Estimated by a model fitted to DFT

Ga (010) bonded to Al-terminated Ti2AlC (0001) (211 MAX type) | estimated r2SCAN+rVV10 (remark: this method has passed no lab check, and failed one on pairs that react) | ideal work of separation (W_sep) 2.01 J m⁻²
film of PdCoO2 (01-15) on YPd3 (100) | estimated r2SCAN+rVV10 | separation work 3.02 J m⁻²
film of Cr (110) on LuIr2 (100) | estimated r2SCAN+rVV10 | separation work 4.36 J m⁻²
Ta (110) bonded to Si3N4 (0001) (β-silicon nitride structure) | estimated r2SCAN+rVV10 (remark: this method failed its lab check) | ideal work of separation (W_sep) 3.6 J m⁻²
Fm-3m YH2(111) on Fd-3m LaRh2(111) | estimated r2SCAN+rVV10 | separation work 1.75 J m⁻²
Tl (0001) bonded to TiSi2 (010) (C54 structure) | estimated r2SCAN+rVV10 (remark: this method has passed no lab check, and failed one on pairs that react) | ideal work of separation (W_sep) 1.23 J m⁻²
film of CoPt (001) on HfGeO4 (001) | estimated r2SCAN+rVV10 (remark: this method failed a lab check: work of separation) | separation work 1.78 J m⁻²
Ga(010) on Ta3N5(110) (pseudobrookite structure) | estimated r2SCAN+rVV10 (remark: this method failed its lab check) | ideal work of separation (W_sep) 1.17 J m⁻²
film of Pb (110) on ZnGa2O4 (110) | estimated r2SCAN+rVV10 (remark: this method failed a lab check: work of separation) | separation work 0.94 J m⁻²
film of TiW (100) [bcc (100)] on PbTe (110) | estimated r2SCAN+rVV10 (remark: this method failed a lab check: work of separation) | separation work 1.84 J m⁻²
film of Mg3Nb6O11 (10-10) on KSmS2 (0001) | estimated r2SCAN+rVV10 | separation work 0.51 J m⁻²
Pd (001) bonded to YSi (010) (CrB type) | estimated r2SCAN+rVV10 (remark: this method has passed no lab check, and failed one on pairs that react) | ideal work of separation (W_sep) 3.74 J m⁻²